C20H28N8Na2NiO6 in P-1 by ML-r2SCAN+rVV10 → mdh* 10 m_e
Ag1 Mg3 O4 in No. 221 by ML-DFT-r2SCAN → magnetization M 0.00 μ_B/atom
Bi3YSe6 in P21/c by ML-r2SCAN+rVV10 shifted to the HSE06 gap → optical absorption coefficient for vertical transitions at a wavelength of 589 nm 5 per μm
P3_121 BaZnO2(0001)/Fd-3m YPt2(100) interface by ML-r2SCAN+rVV10 → smallest cross-interface atomic separation 2.1 Å
C1 Cr2 Ru1 in No. 160 by ML-DFT-r2SCAN → CIELAB lightness L* 85
Al2 Co2 Li1 Y1 in No. 44 by ML-DFT-r2SCAN → spin polarization ratio at the Fermi energy (absolute value) 1 %
ordered LaCu2Sn0.5Ge1.5 in No. 87 by ML-DFT-r2SCAN → electronic DOS g(EF) 0.33 per eV per atom
C4 Hf1 O2 Ta3 Zr3 in No. 156 by ML-DFT-r2SCAN → Q_LSP (−ε′/ε″) at 633 nm 0.3
P1 Rh1 Y2 in No. 11 by ML-DFT-r2SCAN → optical dielectric constant (real part, 633 nm) 5
Ca1 In2 Pd4 Zn1 in No. 166 by ML-DFT-r2SCAN → hyperbolic bandwidth 0.00 eV
Ge6 Lu5 Ni3 Rh2 Ru4 in No. 71 by ML-DFT-r2SCAN → imaginary part of the dielectric constant due to interband transitions at 3 eV 13
F2 Mg2 O9 Ti4 in No. 12 by ML-DFT-r2SCAN → effective longitudinal optical phonon frequency 87 meV